# ML estimates

Within ML-r2SCAN, BP(110) contacted by VPd₂ is found to have an interfacial energy per unit area (γ_int) of 1.20 J/m².
hexagonal Cd(0001)/hexagonal Si₃N₄(0001) was studied in ML-r2SCAN+rVV10 (remark: this method failed a lab check), where its interfacial work of separation equals 1.58 J/m².
Within ML-HSE06, on the structure from r2SCAN, Gd3LuTi4W2O20 (space group R-3m) is found to have a high-frequency dielectric constant of 4.97.
Within ML-r2SCAN with HSE06's shift, a-Si–Sb–Te (7 at.% Si, 33 at.% Sb and 60 at.% Te) (remark: a learned potential made the glass; this method failed a lab check) is found to have an estimated Tauc-plot optical bandgap of 0.79 eV.